Approximate values: calculated results with some random noise added.

What does approximate r2SCAN meta-GGA give for the segregation energy from bulk GaAs of In replacing Al or Ga at the interface of AlAs grown on GaAs(001) (0.78×10¹⁴ cm⁻²)? about -0.09 eV.
Approximate r2SCAN meta-GGA activation barrier for 3D migration (upper bound) for interstitial Si (Si_i) diffusion in HfZrO4 (Pc, ordered ferroelectric, charge state +4): about 3.5 eV.
For reference, the approximate r2SCAN meta-GGA vacancy formation energy for Ag-vacancy-assisted migration of Ag-site In in Ag (Fm-3m, fcc) is 0.67 eV.
[approximate PBE0] The (4-/2-) thermodynamic transition level above the valence band edge for a Ta atom occupying a Hf lattice site neighboring an Al atom occupying a Hf lattice site (Ta_Hf–Al_Hf) in HfZrO4 (Pc, ordered alloy) (remark: some electrons of Al_Hf–Ta_Hf(-4) may be the host's own; Al_Hf–Ta_Hf(-4) may not be converged) is 5.9 eV.
The segregation energy from bulk InP for Sn replacing Ga or In at the interface of In0.5Ga0.5As grown on InP(001) (1.43×10¹⁴ cm⁻²), according to approximate HSE06 hybrid DFT, is -0.2 eV.
Question: For single-layer ZrNCl/Bi(0001), what is the unrelaxed interfacial cleavage energy in approximate r2SCAN+rVV10? Answer: about 0.14 J m-2.
Our approximate HSE06 hybrid DFT estimate of the (0/+) thermodynamic transition level above the valence band edge for a Ca atom occupying a Hf lattice site neighboring a Ba atom occupying a Hf lattice site (Ca_Hf–Ba_Hf) in monoclinic HfO2 (remark: the host may rearrange around Ba_Hf–Ca_Hf(+1); a lower state of Ba_Hf–Ca_Hf(+1) may be missing; the host may rearrange around Ba_Hf–Ca_Hf(0)) is 0.94 eV.
The VBM of MoO3 relative to PbI2 that approximate r2SCAN+rVV10 with HSE06 band edges assigns to a vertical PbI2/MoO3 heterostructure of monolayers (remark: unreliable, as it has next to no gap; this method failed a lab check: barrier for holes) is about -2.12 eV.
Estimated activation barrier for 3D migration (upper bound) for Na migration by the interstitial mechanism in La2O3 (P-3m1, hexagonal, charge +1) (approximate r2SCAN meta-GGA): about 2.95 eV.
The energy barrier for three-dimensional migration for interstitial Mg (Mg_i) diffusion in SnO (P4/nmm, tetragonal, charge state +2) (remark: r2SCAN's barrier changed by +0.50 eV from the smaller supercell to the larger, so it may not be converged in the cell's size), according to approximate r2SCAN meta-GGA, is about 1.51 eV.
In this work, the (0/+) thermodynamic transition level below the conduction band edge for a N vacancy defect neighboring a Si atom occupying a B lattice site (Vac_N–Si_B) in h-BN (P63/mmc) (remark: Si_B–v_N(0) has rearranged away from the named sites) at the approximate HSE06 hybrid DFT level is 4.03 eV.
With exchange and correlation described by approximate r2SCAN+rVV10, the interface separation energy for the Y3GaO6(110)/Mg3Sb2(10-11) interface is 1.1 J m-2.
Based on approximate HSE06 hybrid DFT, the binding energy (neutral pair from neutral constituents, energy released on pairing) for an O self-interstitial neighboring the H interstitial (O_i–H_i) in HfZrO4 (Pc, ordered alloy) is estimated at 2.42 eV.
If approximate r2SCAN meta-GGA is used for Zn-vacancy-assisted migration of Zn-site In in ZnO (P63mc, wurtzite, charge state -1), the resulting peak energy of the highest guest-atom jump is 0.43 eV.
